BaIn2Br2Cl2 (C2/m, monoclinic) was studied in ML-r2SCAN+rVV10, where its effective mass (holes) equals 2.00 m₀.

LiCdZnGaO4 (Pc, monoclinic) was studied in ML-r2SCAN+U and HSE06, where its ε(0) equals 8.0.

Within ML-r2SCAN+rVV10, RbCdScSe3 (P2_1/m, monoclinic) is found to have a me* of 1.01 m₀.

Within ML-r2SCAN+rVV10, a-Ge0.65Se0.23Te0.12 (remark: a learned potential made the glass) is found to have a Young modulus of 44.8 GPa.

Within ML-DD-RSH-CAM, a C interstitial in AlSi2C2N (R3m, rhombohedral) (remark: further charges may be stable) is found to have an ε(0/1+) − Ev of 1.89 eV.

Within ML-r²SCAN, Ca10As12PdRh8 (Fm-3m, cubic) is found to have an E_form of -1.03 eV per atom.

A Zr substitutional on Nd in Nd2Ge3O9 (P-1, triclinic) was studied in ML-r2SCAN with HSE06 band edges (remark: further charges may be stable; 4f levels left out), where its ε(0/1+) − Ev equals 4.43 eV.

Within ML-r2SCAN+rVV10 with HSE06 band edges, the molybdenum disulfide (0001) (R3m)/CaGeN2(001) (I-42d) heterojunction is found to have a valence band offset (MoS2 relative to CaGeN2) of 0.22 eV.

A missing Sb atom in Al2BiSb (I-42d, tetragonal) was studied in ML-DD-RSH-CAM (remark: further charges may be stable), where its acceptor ionization energy (1-/0) equals 0.63 eV.

HfSn3O8 (Immm, orthorhombic) was studied in ML-PBE0, where its optical dielectric constant equals 3.88.

Within ML-r2SCAN+rVV10 with HSE06 band edges, P63/mmc SrAgP(10-10) on R-3m CdCN2(01-12) is found to have a valence band offset (SrAgP relative to CdCN2) of 2.02 eV.

Within ML-r2SCAN on a learned potential's paths, v_Y migration in YRhMg (Cmcm, orthorhombic) (path: the easiest) is found to have an E_mig of 1.08 eV.

A (010) slab of BeGeAsP (Cc, monoclinic) (from the bulk band edges) was studied in ML-HSE06, where its ionisation energy equals 5.52 eV.

Within ML-r²SCAN, a neutral missing Ga atom in Ca8PdGa2 (C2/m, monoclinic) (Ga-rich chemical potentials) is found to have a ΔEf of 1.71 eV.

Within ML-r²SCAN, Cu and Zr on each other's sites in Zr3CuC (Cmcm) (charge: 0) is found to have an energy required to interchange two atoms on nearby lattice sites of 2.82 eV.

amorphous As14Ge11Se61S14 was studied in an ML model of a learned potential, where its density equals 3.80 g/cc.